TiNi3 on AlGaN2(000-1) by ML-r²SCAN with HSE06 band edges (remark: this method failed a lab check) => Ec − EF at the interface 2.0 eV
rosiaite-type PbSb2O6, substitutional C impurity at the Sb site by ML-r²SCAN with HSE06 band edges (remark: further charges may be stable) => transition level ε(+1/0) measured from the VBM 0.4 eV
cubic AlTc in #221, neutral Al vacancy, Al-rich by ML-r²SCAN => ΔEf 2.9 eV
SrAg5 (0001) (P6/mmm)/ZrO2 (100) (P42/nmc), lattice match 2 by ML-r²SCAN+rVV10 with HSE06 band edges (remark: this method failed a lab check) => Ec − EF at the interface 1.5 eV